# Machine-learning estimates for real and hypothetical materials

When K2ZrBr4Cl2 (C2/m) is calculated with ML-r2SCAN+rVV10, the effective mass of electrons is 1.99 m_0. When ZrHf15BSbO36 (#91) is calculated with ML-r2SCAN, the effective mass of electrons is 2.15 m_0. We ran ML-r2SCAN+rVV10 on Ag2Sn9S2Cl18 (R-3) and found that its effective mass of electrons is 1.64 m_0. When ordered LiTe0.5SeS0.5 (#36) is calculated with ML-r2SCAN+rVV10, the effective mass of electrons is 0.55 m_0. When KTlC2O6 (#15) is calculated with ML-r2SCAN, the effective mass of electrons is 0.90 m_0. We ran ML-r2SCAN on Mo3SrO10 (#14) and found that its effective mass of electrons is 2.55 m_0. When C12H12BrIO2 (P-1) is calculated with ML-r2SCAN+rVV10, the effective mass of electrons is 5.9 m_0. We ran ML-r2SCAN+rVV10 on NaBa3NbS6 (R-3c) and found that its effective mass of electrons is 1.06 m_0. We ran ML-r2SCAN+rVV10 on TeO3 (#15) and found that its effective mass of electrons is 0.46 m_0. We ran ML-r2SCAN+rVV10 on TcHgTl2Cl8 (#15) and found that its effective mass of electrons is 7.1 m_0. When CuHfB2O6 (#15) is calculated with ML-r2SCAN, the effective mass of electrons is 15.9 m_0. When PdMgBi2O6 (#146) is calculated with ML-r2SCAN, the effective mass of electrons is 0.79 m_0. We ran ML-r2SCAN+rVV10 on CICl2F3 (#64) and found that its effective mass of electrons is 4.4 m_0. We ran ML-r2SCAN on Cr6HfErRb5O24 (#4) and found that its effective mass of electrons is 14.9 m_0. When Zn3AlTaBa3O10 (#149) is calculated with ML-r2SCAN, the effective mass of electrons is 0.50 m_0. When RbSc3Zn3Te9 (C2/c) is calculated with ML-r2SCAN+rVV10, the effective mass of electrons is 0.86 m_0. We ran ML-r2SCAN+rVV10 on TlKFr2I6 (#225) and found that its effective mass of electrons is 0.32 m_0. We ran ML-r2SCAN on PmScO3 (Cm) and found that its effective mass of electrons is 1.36 m_0. We ran ML-r2SCAN on ordered Cs0.25K0.75F (#65) and found that its effective mass of electrons is 0.50 m_0. When MgZn4Se8O20 (#1) is calculated with ML-r2SCAN, the effective mass of electrons is 4.8 m_0. When ZnCr2O9P2 (#62) is calculated with ML-r2SCAN+U, the effective mass of electrons is 5.4 m_0. We ran ML-r2SCAN+U on WCoDyO6 (#7) and found that its effective mass of electrons is 2.31 m_0. We ran ML-r2SCAN+U on Lu5Bi3Pd2O20 (R-3m) and found that its effective mass of electrons is 1.09 m_0. We ran ML-HSE06+SOC on Y3AsSe6 (Cmc21) and found that its effective mass of electrons is 0.78 m_0. When Mg19AgGe20N40 (#1) is calculated with ML-r2SCAN, the effective mass of electrons is 3.0 m_0. When TlHSe3 (#14) is calculated with ML-r2SCAN+rVV10, the effective mass of electrons is 0.51 m_0. We ran ML-r2SCAN+U on Ti6Cr2O15 (#2) and found that its effective mass of electrons is 3.2 m_0. We ran ML-r2SCAN on CuAgSbO4 (#74) and found that its effective mass of electrons is 0.37 m_0. We ran ML-r2SCAN+rVV10 on Ba2Ag9TeRu3Cl20 (#11) and found that its effective mass of electrons is 13.2 m_0. We ran ML-r2SCAN+rVV10 on CdSmCsSe3 (#63) and found that its effective mass of electrons is 0.56 m_0. We ran ML-r2SCAN+rVV10 on C10H10O7 (#2) and found that its effective mass of electrons is 6.6 m_0. When C13I10F3N3O2 (P-1) is calculated with ML-r2SCAN+rVV10, the effective mass of electrons is 4.4 m_0.